| formula | theory | remark | unrelaxed work of separation [J/m²] |
|---|---|---|---|
| a-HfSiO4/Hf3Ta interface | ML-r²SCAN | a learned potential made the glass | 3.07 |
| a-HfO2/crystalline HfTi interface, with 4.5 interfacial O atoms per nm² | ML-r²SCAN | a learned potential made the glass | 3.70 |
| largely disordered BeV on amorphous ZrO2 | ML-r²SCAN | a learned potential made the glass | 3.87 |
| PdPt on amorphous HfSiO4 | ML-r²SCAN | a learned potential made the glass | 0.71 |